Surrogate-model predictions

Within ML-estimated r2SCAN+rVV10, V₂C(110) on top of BeSe(110) (remark: this method failed a lab check: work of separation) is found to have a work per unit area to separate the interface into two free surfaces of 2.33 J m⁻².
P63mc CuI(10-10) on Pnma GeS(100) was studied in ML-estimated r2SCAN+rVV10, where its work per unit area to separate the interface into two free surfaces equals 0.35 J m⁻².
Within ML-estimated r2SCAN+rVV10, HoHg(110) on top of Pd₂Si(101̄0) is found to have a work per unit area to separate the interface into two free surfaces of 2.82 J m⁻².
Mg(0001) on top of As₂Te₃(001) was studied in ML-estimated r2SCAN+rVV10 (remark: this method failed a lab check: work of separation), where its work per unit area to separate the interface into two free surfaces equals 0.91 J m⁻².
ZnTe(110) on top of SrCaGe(100) was studied in ML-estimated r2SCAN+rVV10, where its work per unit area to separate the interface into two free surfaces equals 0.84 J m⁻².
Cu₃TaSe₄(110) on top of Ba₃As₂O₈(011̄2) was studied in ML-estimated r2SCAN+rVV10, where its work per unit area to separate the interface into two free surfaces equals 0.92 J m⁻².
Within ML-estimated r2SCAN+rVV10, Zr₅Al₃C(101̄0) on top of perovskite CaSnO₃(001) (remark: this method failed a lab check: work of separation) is found to have a work per unit area to separate the interface into two free surfaces of 3.66 J m⁻².
Within ML-estimated r2SCAN+rVV10, P-62m Pd2Si(11-21) on Pm-3m Pd3Sn(111) is found to have a work per unit area to separate the interface into two free surfaces of 2.98 J m⁻².
LaRu₂(111) on top of InSb(100) was studied in ML-estimated r2SCAN+rVV10 (remark: this method failed a lab check: work of separation), where its work per unit area to separate the interface into two free surfaces equals 2.42 J m⁻².
Ni₃N(101̄1) on top of AlB₂(101̄1) was studied in ML-estimated r2SCAN+rVV10, where its work per unit area to separate the interface into two free surfaces equals 4.64 J m⁻².
Within ML-estimated r2SCAN+rVV10, SrSnO₃(010) on top of AlAs(100) is found to have a work per unit area to separate the interface into two free surfaces of 2.44 J m⁻².
LaCuO₃(011̄2) on top of ZnSiAs₂(100) was studied in ML-estimated r2SCAN+rVV10 (remark: this method failed a lab check: work of separation), where its work per unit area to separate the interface into two free surfaces equals 2.31 J m⁻².